Machine-learning estimates, not calculations

Formula & Functional & Remark & Ideal work of separation [J m-2] \\
\hline
R-3m Bi4Se3(0001) on I4/mmm Dy2O2Te(101) & ML-predicted r2SCAN+rVV10 & this method failed a lab check: work of separation & 0.5 \\
P63/mmc C(0001) on Pnma IrSi(011) & ML-predicted r2SCAN+rVV10 & - & 0.4 \\
NbAs(001)/Si$_2$CN$_4$(100) interface & ML-predicted r2SCAN+rVV10 & this method failed a lab check: work of separation & 3.2 \\
Hf(10-11)/TiO$_2$(100) (P4$_2$/mnm) interface & ML-predicted r2SCAN+rVV10 & this method failed a lab check: work of separation & 2.9 \\